CaAu6Sc2 (P4/mmm) by ML-r²SCAN -> predicted E_g 0.00 eV
In₃S₅Ta₆Te₃ (No. 200) by ML-r²SCAN -> predicted E_g 0.00 eV